Estimated by a model fitted to DFT

According to estimated r2SCAN+rVV10, a film of cubic LaPt₂(110) on cubic Nb₃Al₂C(110) has an interface separation energy of 3.59 J m-2.

At the estimated r2SCAN+rVV10 level, a film of orthorhombic ScSi(010) on C15 ScNi₂(110) shows an interface separation energy of 3.35 J m-2.

According to estimated r2SCAN+rVV10, a film of hexagonal WC(10-10) on trigonal Ta₂C(01-11) has an interface separation energy of 4.69 J m-2.

According to estimated r2SCAN+rVV10, a film of tetragonal TiSb₂(101) on tetragonal Zr₂Si(101) has an interface separation energy of 3.1 J m-2.

At the estimated r2SCAN+rVV10 level, R-3m PtCoO2(0001) on I4/mmm NbGa3(101) shows an interface separation energy of 5.29 J m-2.

At the estimated r2SCAN+rVV10 level, a film of trigonal ZrTe₂(0001) on orthorhombic PtSi(101) shows an interface separation energy of 0.8 J m-2.

At the estimated r2SCAN+rVV10 level, a film of cubic Pd₁₃Te₃(111) on orthorhombic BaSi₂O₅(100) (remark: this method failed a lab check: work of separation) shows an interface separation energy of 0.89 J m-2.

According to estimated r2SCAN+rVV10, a film of β-Ta₂N(11-2-1) on monoclinic TaSb₂(10-1) has an interface separation energy of 2.17 J m-2.

At the estimated r2SCAN+rVV10 level, a film of cubic SrMg(100) on trigonal BaMg₂Sb₂(0001) (remark: this method failed a lab check: work of separation) shows an interface separation energy of 1.05 J m-2.

According to estimated r2SCAN+rVV10, Cmcm ZrSi2(010) on Pnma Ir3Si4(100) has an interface separation energy of 3.6 J m-2.

At the estimated r2SCAN+rVV10 level, Cmcm CaTi2O4(010) on P42/mmc PtS(110) (remark: this method failed a lab check: work of separation) shows an interface separation energy of 1.93 J m-2.

According to estimated r2SCAN+rVV10, a film of monoclinic Ca₃V₂O₈(11-2) on tetragonal BaCu₂O₂(100) has an interface separation energy of 0.85 J m-2.

According to estimated r2SCAN+rVV10, a film of L-Mg₂NF(101) on trigonal SrMg₂N₂(0001) has an interface separation energy of 0.92 J m-2.

According to estimated r2SCAN+rVV10, a film of cubic ThN(111) on cubic InSb(110) (remark: this method failed a lab check: work of separation) has an interface separation energy of 2.02 J m-2.

According to estimated r2SCAN+rVV10, a film of hcp Os(10-11) on hexagonal Zn(0001) has an interface separation energy of 3.93 J m-2.

According to estimated r2SCAN+rVV10, a film of tetragonal Ta₃B₂(110) on β′-TaRu(110) has an interface separation energy of 6.54 J m-2.